Machine-learning estimates for materials that may not exist (not calculations):

ML-r²SCAN run on MgAu2F8 [I-4, #82] finished: hole mass (in the ab plane) = 10.0 m_e
ML-r²SCAN+rVV10 run on YInTeS [R3m, #160] finished: hole mass (in the ab plane) = 0.47 m_e
ML-r²SCAN+U run on Sr3Mn2O6 [I4/mmm] finished: hole mass (in the ab plane) = 2.72 m_e
ML-r²SCAN run on CaSr3Zr2Ti2O12 [R3m, #160] finished: hole mass (in the ab plane) = 2.05 m_e
ML-r²SCAN run on Sc4B6O15 [R3, #146] finished: hole mass (in the ab plane) = 6.5 m_e
ML-r²SCAN run on Zr2Ni2InBi [I-42d, #122] finished: hole mass (in the ab plane) = 1.00 m_e
ML-r²SCAN run on Li2Ta2Ag3Sb3O15 [R-3, #148] finished: hole mass (in the ab plane) = 7.8 m_e
ML-r²SCAN run on ScTiNbO6 [P-31c, #163] finished: hole mass (in the ab plane) = 4.1 m_e
ML-r²SCAN run on CaGaIO6 [P-31c, #163] finished: hole mass (in the ab plane) = 10.3 m_e
ML-r²SCAN+rVV10 run on Li2BaCaBr6 [R3, #146] finished: hole mass (in the ab plane) = 3.7 m_e
ML-r²SCAN run on Zn7H12I2 [P-6, #174] finished: hole mass (in the ab plane) = 2.20 m_e
ML-r²SCAN run on Y2ScZrO5N [P-6m2] finished: hole mass (in the ab plane) = 1.78 m_e